# A fitted model's guesses

At the ML-r²SCAN level, orthorhombic Ag2SeS2O2 in Fddd, orthorhombic shows an electronic permittivity by r2SCAN of 5.91.
According to ML-r²SCAN, Ca3TeS2 in Pm has an electronic permittivity by r2SCAN of 4.99.
According to ML-r2SCAN0, orthorhombic SrGeAsO5 in P212121, orthorhombic has an electronic permittivity of 2.92.
At the ML-r²SCAN level, monoclinic Sr2Sb3 in P21/c, monoclinic shows an electronic permittivity of 15.1.
At the ML-r2SCAN and r2SCAN+rVV10 level, GdTiNbVS4O5 in P1 shows an electronic permittivity of 7.17.
According to ML-r²SCAN, rhombohedral Ba3La(BO3)3 in R-3, rhombohedral has an electronic permittivity of 3.22.
At the ML-r2SCAN and r2SCAN+rVV10 level, Y2TiO7 in C2/m shows an electronic permittivity of 4.10.
According to ML-HSE, orthorhombic silver orthovanadate in C222, orthorhombic has an electronic permittivity of 4.51.
At the ML-r²SCAN level, V3Rh(PO4)6 in R3 shows an electronic permittivity of 5.32.
At the ML-r²SCAN level, trigonal Ba3MgGe2O8 in P-3, trigonal shows an electronic permittivity of 3.41.
According to ML-r²SCAN, orthorhombic Al5O3P3 in Pmm2, orthorhombic has an electronic permittivity of 4.86.
At the ML-HSEsol level, monoclinic LiInSi2Se6 in Cc, monoclinic shows an electronic permittivity of 5.38.
At the ML-r²SCAN level, monoclinic LaAuO3 in P21/m, monoclinic shows an electronic permittivity by r2SCAN of 5.40.
At the ML-r²SCAN level, K3YSi2C3O13 in P63/mcm shows an electronic permittivity by r2SCAN of 2.47.
According to ML-HSE, BiSb3Se6 in R3m has an electronic permittivity of 20.0.
At the ML-HSE level, trigonal Sr2CaWO6 in P31m, trigonal shows an electronic permittivity of 3.68.